Predictions of a model fitted to DFT

## CrFeGa6 (P4/mmm)
ML-r²SCAN results
stiffness coefficient c44: 53.0 GPa

## trigonal Hg3PuF6 (P-31m)
ML-r2SCAN+rVV10 results
stiffness coefficient c44: 6.4 GPa

## monoclinic Ca2Ni2In (C2/c)
ML-r²SCAN results
stiffness coefficient c44: 28.8 GPa

## monoclinic Mg4Zn3O7 (C2/m)
ML-r²SCAN results
stiffness coefficient c44: 110.8 GPa

## rhombohedral Ba6RuPdAu2 (R3)
ML-r²SCAN results
stiffness coefficient c44: 10.6 GPa

## orthorhombic PtInS (Pmn2_1)
ML-r²SCAN results
stiffness coefficient c44: 41.5 GPa

## Zr3V5Ru3Pb (P21/c)
ML-r²SCAN results
stiffness coefficient c44: 56.7 GPa

## SiIrSe (P21/c)
ML-r²SCAN results
stiffness coefficient c44: 93.4 GPa

## La2In4IrPt (Amm2)
ML-r²SCAN results
stiffness coefficient c44: 23.7 GPa

## tetragonal La6Y3Lu3ZrO4 (P4mm)
ML-r2SCAN+rVV10 results
stiffness coefficient c44: 44.0 GPa

## orthorhombic Ga2SiSe4 (I222)
ML-r2SCAN+rVV10 results
stiffness coefficient c44: 14.1 GPa

## orthorhombic Mn7Fe3Au (Cmmm)
ML-r²SCAN results
stiffness coefficient c44: 82.1 GPa

## hexagonal Ca7MgZn4Se12 (P6_3/mcm)
ML-r²SCAN results
stiffness coefficient c44: 25.3 GPa

## La4Ga5GePt (P21/c)
ML-r²SCAN results
stiffness coefficient c44: 43.6 GPa

## monoclinic LiCaSiO3(OH) (P2_1)
ML-r²SCAN results
stiffness coefficient c44: 49.9 GPa

## rhombohedral Sr14Sn3As12 (R3)
ML-r2SCAN+rVV10 and r2SCAN results
stiffness coefficient c44: 27.2 GPa